Estimated by a model fitted to DFT

ML-estimated r2SCAN predicts that cobalt diffusing interstitially in carbon (#227) (diamond-cubic, triply positive) has a migration barrier of 2.35 eV.

ML-HSE06 predicts that I migration by the interstitial mechanism in TiO2 (P42/mnm) (rutile, charge -1) has a migration barrier of 1.15 eV.

ML-predicted HSE06 predicts that interstitial hydrogen neighboring niobium on the gallium site (Hᵢ–Nb_Ga) in monoclinic gallium sesquioxide has a binding energy Eb (neutral pair from neutral constituents, energy cost of separating the pair) of 0.12 eV.

surrogate HSE06 gives V_P-mediated S_P diffusion in indium monophosphide (#216) (zinc-blende, doubly negative) a migration barrier of 2.42 eV.

estimated r2SCAN gives As migration by the interstitial mechanism in ZnSe (F-43m) (zinc-blende, charge -1) a migration barrier of 0.79 eV.

estimated r2SCAN gives yttrium diffusing interstitially in zinc monoxide (#186) (wurtzite, triply positive) a migration barrier of 1.09 eV.

surrogate HSE06 gives barium on the silicon site neighboring boron on the silicon site (Ba_Si–B_Si) in hafnon (hafnium(IV) silicate) (remark: shallow levels aren't counted) an ε(-2/-3) − Ev of 3.45 eV.

surrogate HSE06 predicts that Cd on Ga's site next to I on P's site in zinc-blende GaP (F-43m) has a binding energy Eb (neutral pair from neutral constituents, energy cost of separating the pair) of 2.55 eV.

ML-predicted HSE06 predicts that nitrogen on the oxygen site neighboring cadmium on the hafnium site (N_O–Cd_Hf) in ordered Hf₀.₅Zr₀.₅O₂ (#7) (an ordered alloy) has a binding energy Eb (Fermi level at the host's own trapped hole's level, energy cost of separating the pair) of 2.17 eV.

ML-HSE06 predicts that tantalum on the gallium site neighboring germanium on the gallium site (Ta_Ga–Ge_Ga) in zinc-blende gallium monoarsenide (#216) (remark: shallow levels aren't counted) has an ε(+2/+1) − Ev of 0.64 eV.

ML-predicted r2SCAN gives molybdenum diffusing interstitially in tungsten(IV) selenide (#194) (bulk 2H, singly positive) a migration barrier of 1.43 eV.

ML-HSE06 gives interstitial iron neighboring a substitutional tellurium atom (Feᵢ–Te_Si) in diamond cubic elemental silicon (#227) (remark: shallow levels aren't counted) an ε(+2/+1) − Ev of 0.56 eV.

surrogate HSE06 predicts that an oxygen vacancy neighboring gallium on the beryllium site (V_O–Ga_Be) in wurtzite beryllium monoxide has a binding energy Eb ((Ga_Be–V_O)⁻¹ formed from Ga_Be⁻¹ + V_O⁰, energy cost of separating the pair) of 3.13 eV.

ML-predicted HSE06 gives niobium on the aluminum site neighboring nitrogen on the oxygen site (Nb_Al–N_O) in corundum (aluminum(III) oxide) a binding energy Eb ((N_O–Nb_Al)⁺¹ formed from N_O⁻¹ + Nb_Al⁺², energy cost of separating the pair) of 2.11 eV.

ML-HSE06 gives interstitial potassium neighboring oxygen on the nitrogen site (Kᵢ–O_N) in h-boron nitride a binding energy Eb ((O_N–Kᵢ)⁺² formed from O_N⁺¹ + Kᵢ⁺¹, energy cost of separating the pair) of -1.56 eV.

ML-predicted HSE06 gives B on Si's site next to Nb on Si's site in alpha-quartz SiO2 (P3221) (remark: shallow levels aren't counted) an ε(-1/-2) − Ev of 7.07 eV.

ML-predicted HSE06 gives V_Te-mediated C_Te diffusion in zinc telluride (#216) (zinc-blende, singly negative) a migration barrier of 2.1 eV.

surrogate HSE06 predicts that W on Y's site next to interstitial N in cubic Y2O3 (Ia-3) (remark: shallow levels aren't counted) has an ε(0/-1) − Ev of 3.8 eV.

ML-HSE06 gives interstitial manganese neighboring magnesium on the tin site (Mnᵢ–Mg_Sn) in rutile tin(IV) oxide a binding energy Eb (Fermi level at the conduction band minimum, energy cost of separating the pair) of 1.87 eV.

ML-predicted HSE06 gives interstitial vanadium neighboring sodium on the cadmium site in zinc-blende cadmium(II) telluride (#216) a binding energy Eb (neutral pair from neutral constituents, energy cost of separating the pair) of 1.97 eV.

ML-estimated HSE06 predicts that a native carbon interstitial neighboring lanthanum on the silicon site (Cᵢ–La_Si) in 4H-carborundum (remark: shallow levels aren't counted) has an ε(+3/+2) − Ev of 0.27 eV.

ML-estimated HSE06 gives silicon on the copper site neighboring carbon on the oxygen site (Si_Cu–C_O) in cuprite red copper oxide a binding energy Eb ((C_O–Si_Cu)⁻¹ formed from C_O⁻¹ + Si_Cu⁰, energy cost of separating the pair) of 1.63 eV.

ML-estimated HSE06 predicts that In on Zr's site next to Sc on Zr's site in monoclinic ZrO2 (P21/c) (remark: shallow levels aren't counted) has an ε(0/-2) − Ev of 1.17 eV.

estimated HSE06 gives Be on Sr's site next to Ga on Ti's site in tetragonal SrTiO3 (I4/mcm) a binding energy Eb ((Be_Sr–Ga_Ti)⁻¹ formed from Be_Sr⁰ + Ga_Ti⁻¹, energy cost of separating the pair) of 0.04 eV.